Estimates, from a fitted model

compound | ML-estimated refractive index
RbBePO4 [Pna21]: 1.56
FeH4(ClS)2: 1.88
(NH4)2TiCl6: 1.76
Ba2SO2Cl2: 1.77
NClO: 1.70
K2Be2(SO4)3: 1.51
CaZrS2.48O0.52 [Pnma]: 2.71
RbSe2O4F5: 1.48
Zr0.8Y0.2O1.893: 2.13
PtC2Sb2: 3.69
NaTmP4O12: 1.58
clinopyroxene CaMg(GeO3)2: 1.77
La0.96Ce0.04Br2.25I0.75: 2.04
TeH4CN2O4: 1.78
CuAlSiO4(OH): 1.73
KAlH2CO5: 1.54
Ba3Ga2Si3O12: 1.74
BrSiS: 2.05
TmNCl4O2: 1.67
Na3CdBr5: 1.69
RbVPtO4: 2.06
Na3PO4 [Pmn21]: 1.50
RbPbCl3: 1.85
ZnCI3: 2.22
NbS2O8: 1.80
CaBr2O6: 1.70
ErAsO4: 1.80
BaSbBrTe2: 3.22
Na3Al2I6Cl3: 1.75
H2Se: 1.84
AsF3: 1.47
Na3ZnC2BrS6: 1.89